{"formula": "YZn", "sg": "Pm-3m", "case": "(211) slab", "xc": "ML-DFT-r2SCAN", "adsorption energy of N by r2SCAN [eV]": -2.19}
{"formula": "VRh/InAlP₂(001)", "xc": "ML-r²SCAN with HSE06 band edges", "remark": "this method failed a lab check", "electron barrier [eV]": 1.04}
{"formula": "Fe₂ZnGe₂", "sg": "P312", "xc": "ML-DFT-r2SCAN", "predicted band gap [eV]": 0.00}
{"formula": "Dy2Te4O11", "sg": "C2/c", "case": "(110) surface", "xc": "ML-DFT-r2SCAN", "surface energy [J/m2]": 0.53}
{"formula": "Pb(111) on Ta-ended TaB2(0001) (aluminium diboride structure)", "xc": "ML-r²SCAN+rVV10", "remark": "this method failed a lab check", "work of separation [J/m²]": 2.72}
{"formula": "LaC₂/N-terminated diamond(110)", "xc": "ML-DFT-r2SCAN", "interface energy [J/m²]": 4.52}
{"formula": "FeSiGeP", "sg": "C2", "case": "Na-for-Fe substitution", "xc": "ML-DFT-HSE06", "remark": "further charges may be stable", "transition level above valence band (0/-1) [eV]": 0.32}
{"formula": "TaZn₇NiCl₂O₁₀", "sg": "P2₁", "xc": "ML-DFT-r2SCAN", "hole mass [m_e]": 3.8}
{"formula": "Dy₃₁SbO₄₈", "sg": "R3", "case": "migration of the Dy vacancy, ion charge: 2, path: the easiest", "xc": "ML-r²SCAN on a learned potential's paths", "migration barrier [eV]": 2.66}
{"formula": "NbRu(101) [P4/mmm]/SiO₂(100) [P4₃2₁2] interface", "xc": "ML-r²SCAN+rVV10 with HSE06 band edges", "remark": "this method failed a lab check", "electron barrier [eV]": 3.04}
{"formula": "V₅MoRu₂", "sg": "I4/mmm", "case": "(114) slab", "xc": "an ML model of the study of adsorption in HSE06 (starting from r²SCAN's structures)", "adsorption energy of N by HSE06 [eV]": -2.40}
{"formula": "amorphous Al–Ta–Si–O (20.4 at.% Al, 9.2 at.% Ta, 5.6 at.% Si and 64.8 at.% O)", "xc": "an ML model of a learned potential", "density [g/cm³]": 4.25}